Every entry in this file is a machine-learned estimate of what the listed functional would return, not a calculated or measured result. Some random noise has been added.

Going by ML-estimated r²SCAN+rVV10, the work of separation after relaxation for an interface holding 6.3 atoms/nm² of F between Al(001) and MgO(001) (rock salt type) (remark: this method failed a lab check: a work of adhesion's change between two substrates) should be 1.0 J/m^2.
Using ML-estimated HSE, we find that the E<sub>bind</sub> for neutral defects (positive means attraction) for the vacancy–Bi complex (VGa–BiGa) in gallium phosphide is 3.1 eV.
For TiB(210) (FeB type) coated with NiAl(110), with N impurities at 5.1e14 cm⁻² at the boundary (remark: not checked against measurements), the relaxed interfacial work of separation expected from ML-estimated r²SCAN is 1.70 J/m^2.
Here the association energy (isolated defects minus complex) for neutral defects for Hf on Ti's site next to interstitial Ti in rutile TiO2 (P42/mnm) is given by ML-estimated HSE as about 0.58 eV.
Property: interface segregation energy (lowest-energy interface site minus semiconductor bulk site); system: an interface between Zn and Si(110) containing the Al interstitial (remark: an idealized interface); ML-estimated r²SCAN value: about -2.28 eV.
When a calcium–hydrogen defect pair (Ca_La–Hᵢ) in rhombohedral AlLaO₃ (R-3c) is treated with ML-estimated HSE, the pair binding energy (isolated defects minus complex) for neutral defects is about 4.75 eV.
With exchange and correlation described by ML-estimated r²SCAN, the interfacial segregation energy for interstitial Ti at the interface of Ta2Ni (relaxed from COD 1524530) on Ge(001) (remark: an idealized interface) is -2.3 eV.
For the palladium–phosphorus complex (Pd_Si–P_Si) in diamond cubic Si, the E_bind (energy released on pairing) for neutral pair from neutral constituents expected from ML-estimated HSE is about 1.88 eV.
The table lists the ML-estimated r²SCAN segregation energy (best interface site versus semiconductor bulk, negative values favour pile-up) for interstitial Ti at the interface of Si(110) with an overlayer of TiPt3 (remark: an idealized interface) as about -2.06 eV.
Density functional theory with ML-estimated HSE puts the E_bind (neutral pair from neutral constituents, positive if bound) for Ni on B's site next to Sc on B's site in cubic BAs (F-43m) at 1.0 eV.
For the total binding energy for a vacant site bordered by one Bi and two C in substitutional positions in diamond cubic silicon (Fd3̄m, #227) (remark: all defects neutral), the ML-estimated HSE value is 3.4 eV.
The ML-estimated r²SCAN separation energy per unit area (after relaxation, impurity kept on the side that minimizes the energy) for a layer of Al3Sc(111) on a substrate of HfC(001) (rock salt type) with an amount of B equivalent to 0.67 ML sandwiched between them (remark: not checked against measurements) is about 3.0 J/m^2.
For reference, the ML-estimated r²SCAN interfacial dopant segregation energy for the B_i defect at the interface between Pt3In and Si(110) (remark: an idealized interface) is about -2.8 eV.
We report the ML-estimated r²SCAN segregation energy (minimum dopant energy over interface sites minus its energy within the semiconductor) for interstitial Ru at the interface between NiGe and SiGe(110) (remark: an idealized interface) as about -1.9 eV.
With exchange and correlation described by ML-estimated HSE, the binding energy Eb (positive means attraction) for neutral pair from neutral constituents for a vacancy–Ta defect pair (V_Si–Ta_Ge) in zinc-blende SiGe (F-43m, #216, an ordered alloy) is about 2.8 eV.
For substitutional C on the Si site at the boundary between SiGe(110) and a film of C49-TiSi2 (remark: an idealized interface), we find the ML-estimated r²SCAN solute segregation energy (energy with the dopant at its preferred interface site less that with it in the semiconductor) to be -0.70 eV.
For the Nb(i)–B(Ge) complex in zinc-blende SiGe (F-43m, chemically ordered alloy), the complex binding energy (neutral defects, positive means attraction) expected from ML-estimated HSE is 1.3 eV.
For one Co atom in an interstitial position held at a vacancy whose nearest neighbours include four Bi in Si, the interstitial trapping energy (energy before capture minus energy after, neutral charge states throughout) at the ML-estimated HSE level of theory is 0.7 eV.
